cubic ZnAl₂O₄ (110)/cubic MgAu (100) junction | ML-r2SCAN+rVV10 | shortest interatomic distance across the interface 2.0 angstrom
MoMg₃ (Fm-3m) | ML-DFT-PBEsol | mass density 3.7 g/cm^3
Ga₉Mn₂Ba₃ (P4/nmm) | ML-DFT-r2SCAN | ρλ product along the best axis 30 ×10⁻¹⁶ Ω m²
ScAsSe3 (R3m) | ML-r2SCAN shifted to the HSE06 gap with spin–orbit coupling | Δn at 589 nm 0.5
amorphous Si43W22Ga21Zn14 oxide | ML-r2SCAN with HSE06's shift (remark: a learned potential made the glass; this method failed a lab check) | refractive index at 633 nm 1.68
HgMgRb₂As₂ (P-4m2) | ML-DFT-HSE06 | predicted minimum direct band gap 0.7 eV
K₂CdAsS₄H (P-1) | ML-r2SCAN+rVV10 | C44 10 GPa
Ga5Sn10Pd9Ru6 (C2/c) | ML-DFT-r2SCAN | absorption cross section per unit volume of a small sphere in water from 400 to 700 nm 15 μm²/μm³